Formula & Space group & Case & Method & Remark & Result \\
\hline
monoclinic YH$_{27}$C$_{27}$SO$_{8}$ & Cm, no. 8 & - & ML-r2SCAN+rVV10 & - & electron effective mass 8.1 m_0 \\
cubic silver magnesium hydride (Ag$_{2}$Mg$_{2}$H$_{7}$) & Fd$\bar{3}$m, no. 227 & - & ML-hybrid DFT (HSE06) & - & predicted band gap E$_{g}$ 0.00 eV \\
monoclinic cesium rubidium lanthanum sulfide (CsRb$_{3}$La$_{4}$S$_{8}$) & P2$_{1}$/c, no. 14 & - & ML-hybrid DFT (HSE06) & - & predicted band gap E$_{g}$ 3.22 eV \\
orthorhombic strontium aluminum silicide (Sr$_{4}$Al$_{3}$Si) & Pmm2, no. 25 & - & ML-DFT (r2SCAN) & - & Drude plasma energy ħΩ_p 2.25 eV \\
CaBr2 & I41/amd & - & ML-DFT (r2SCAN) & - & electron effective mass 0.63 m_0 \\
CaBe5Hf6 & Cmmm & - & ML-DFT (r2SCAN) & - & Drude plasma energy ħΩ_p 2.80 eV \\
monoclinic intermetallic Ba$_{2}$Pt$_{6}$GaSn & C2/m, no. 12 & - & ML-DFT (r2SCAN) & - & predicted band gap E$_{g}$ 0.00 eV \\
hexagonal magnesium rhodium platinum silicide (Mg$_{2}$Rh$_{5}$PtSi$_{2}$) & P6$_{3}$mc, no. 186 & - & ML-DFT (r2SCAN) & - & Drude plasma energy ħΩ_p 3.40 eV \\
GaAs$_{0.5}$Sb$_{0.5}$/In$_{0.1875}$Ga$_{0.8125}$Sb heterojunction, pseudomorphic on GaSb(110) & - & - & ML-HSE06 + SOC & this method failed a lab check & E$_{v}$(GaAs$_{0.5}$Sb$_{0.5}$) - E$_{v}$(In$_{0.1875}$Ga$_{0.8125}$Sb) -0.22 eV \\
Mo$_{3}$Ag/a-ZrO$_{2}$ & - & - & ML-DFT (r2SCAN) & a learned potential made the glass; this method failed a lab check & effective work function of the metal on the dielectric 3.98 eV \\
Rb$_{2}$O(100) (Fm$\bar{3}$m) on top of Nb$_{2}$O$_{5}$(001) (C2/c) & - & - & ML-r2SCAN+rVV10 with HSE06 band edges & - & E$_{v}$(Rb$_{2}$O) - E$_{v}$(Nb$_{2}$O$_{5}$) 3.14 eV \\
rhombohedral NiCoTaHfSi$_{2}$ & R3m, no. 160 & 300 K & ML-DFT (r2SCAN) & - & isotopically pure κ$_{ph}$ 23.9 W m⁻¹ K⁻¹ \\
tetragonal cadmium copper fluoride (CdCuF$_{4}$) & I4/mcm, no. 140 & (1 0 1) face & ML-r2SCAN+U+rVV10 & - & surface energy γ 0.87 J/m^2 \\
film of Cu$_{3}$Al(001) (Pmmn) on RbN$_{3}$(100) (I4/mcm) & - & - & ML-r2SCAN+rVV10 & this method failed a lab check & work of separation 0.50 J/m^2 \\
monoclinic intermetallic Ta$_{2}$ReCoAl$_{2}$ & C2/m, no. 12 & - & ML-DFT (r2SCAN) & - & Drude plasma energy ħΩ_p 2.81 eV \\
Ba3Al2As4 & C2/c & - & ML-r2SCAN+rVV10 & - & isotope-pure κ$_{ph}$ at T = 300 K, averaged over directions (BTE, r2SCAN) 1.42 W m⁻¹ K⁻¹ \\